Machine-learning estimates, not calculations

P-3m1 ZrTe2(0001) on P6322 Ni3N(0001) by surrogate r²SCAN+rVV10 -> work of separation W_sep 1.55 J/m2
rhombohedral MoB2(10-14)/α-Al(100) interface by surrogate r²SCAN+rVV10 -> work of separation W_sep 2.84 J/m2
Pbcn CaNb2O6(100) on P42/mnm ZnF2(100) by surrogate r²SCAN+rVV10 -> work of separation W_sep 0.66 J/m2
CoAl(110) on YF3(001) (β-YF3 structure) by surrogate r²SCAN+rVV10 (remark: this method failed a lab check: a work of adhesion's change between two substrates) -> work of separation W_sep 0.67 J/m2
tetragonal CoSn2(101)/monoclinic TaSe3(001) interface by surrogate r²SCAN+rVV10 -> work of separation W_sep 0.63 J/m2
L12-ordered CuAu3(111)/cubic V3Sb(100) interface by surrogate r²SCAN+rVV10 -> work of separation W_sep 2.93 J/m2
interface between Ni(001) and B-terminated Ta2B(001) (CuAl2 type) by surrogate r²SCAN+rVV10 (remark: this method has passed no lab check, and failed one on pairs that react) -> work of separation W_sep 4.92 J/m2
cubic AuZn(110)/hexagonal HfB2(10-11) interface by surrogate r²SCAN+rVV10 -> work of separation W_sep 2.82 J/m2